# Neural-network predictions for known or invented materials (not simulated directly)

- crystalline Re$_{3}$TiN$_{4}$/amorphous HfO$_{2}$ stack: ML-r²SCAN (remark: a learned potential made the glass; this method failed a lab check) effective work function (EWF) 4.5 eV